Q: What does ML-BEEF-vdW, on RPBE's structures give for the (21-30) surface of O3S4 (P-62m)?
A: The adsorption energy of CO by BEEF-vdW is -0.21 eV.

Task: estimate the ML-r²SCAN+rVV10 result for monolayer WSi2N4 on TaN(110).
Answer: unrelaxed work of separation 1.11 J/m²

Q: What does ML-r2SCAN give for Ba3Si6O12N2 (R-3) (remark: without LO-TO splitting)?
A: The highest zone-center phonon frequency is 1131 cm-1.

Task: estimate the ML-r2SCAN result for ZnS(001) covered by YRh.
Answer: interface energy -0.89 J/m²

Task: estimate the ML-r2SCAN result for the (11-20) surface of Ca2SiO4 (P-3m1).
Answer: ionization energy 4.08 eV

Q: What does ML-r2SCAN give for a (201) slab of Nb4VInGaZr (Pmmm, #47)?
A: The work function is 3.95 eV.

Q: What does ML-r²SCAN with HSE06's shift give for amorphous 42.9Al2O3–37.1SiO2–20MgO (mol%) (remark: a learned potential made the glass; this method failed a lab check)?
A: The predicted Tauc gap is 5.74 eV.

Task: estimate the ML-r²SCAN+rVV10 result for Cs2PbSe2 (P21/c, #14).
Answer: mean electron effective mass 0.94 m_e